Machine-learning estimates

Q: What does ML-DFT-r2SCAN give for Pr8Nb3VGe4N20 in P-1, No. 2?
A: The electron density of states mass is 2.5 m_e.